Surrogate-model predictions

## gallium(III) nitride, Cd<sub>Ga</sub>–K<sub>i</sub> center
ML-predicted HSE results
binding energy (positive if they attract) (between neutral defects): 3.37 eV

## gallium(III) arsenide, Fe<sub>Ga</sub>–N<sub>As</sub> center
estimated HSE results
binding energy (positive if they attract) (between neutral defects): 0.24 eV

## indium(III) phosphide, Ga<sub>P</sub>–Se<sub>P</sub> center
estimated HSE results
binding energy (positive if they attract) (Ga_P(-1) + Se_P(+1) → Ga_P–Se_P(0)): 0.34 eV

## monoclinic HfO2 (space group P21/c), I on O's site next to interstitial F
ML-HSE results
binding energy (positive if they attract) (I_O(+1) + F_i(-1) → I_O–F_i(0)): 0.93 eV

## monoclinic gallium(III) oxide, Fe<sub>Ga</sub>–Be<sub>i</sub> center
ML-HSE results
binding energy (positive if they attract) (Fe_Ga(-1) + Be_i(+2) → Fe_Ga–Be_i(+1)): 1.34 eV

## zinc-blende SiGe (space group #216), Mg<sub>Ge</sub>–N<sub>Ge</sub> center, ordered alloy
estimated HSE results
binding energy (positive if they attract) (between neutral defects): 1.18 eV

## alpha-aluminum oxide (space group #167), Mo<sub>Al</sub>–Cu<sub>i</sub> center
estimated HSE results
binding energy (positive if they attract) (Mo_Al(0) + Cu_i(+1) → Mo_Al–Cu_i(+1)): 0.61 eV

## 3C-silicon carbide (space group #216), Ge<sub>Si</sub>–Mg<sub>C</sub> center
ML-predicted HSE results
binding energy (positive if they attract) (Fermi level at mid-gap): 0.32 eV

## monoclinic zirconium dioxide, Sr<sub>Zr</sub>–V<sub>Zr</sub> center
ML-HSE results
binding energy (positive if they attract) (Fermi level at mid-gap): -0.47 eV

## rhombohedral LAO, As<sub>Al</sub>–Nb<sub>Al</sub> center
estimated HSE results
binding energy (positive if they attract) (As_Al(0) + Nb_Al(+2) → As_Al–Nb_Al(+2)): 0.27 eV

## boron nitride (space group #216), C<sub>N</sub>–Li<sub>i</sub> center
ML-HSE results
binding energy (positive if they attract) (C_N(0) + Li_i(+1) → C_N–Li_i(+1)): 0.5 eV

## HZO (space group #7), Ge<sub>Hf</sub>–H<sub>i</sub> center, ordered alloy
estimated HSE results
binding energy (positive if they attract) (Ge_Hf(0) + H_i(+1) → Ge_Hf–H_i(+1)): 0.43 eV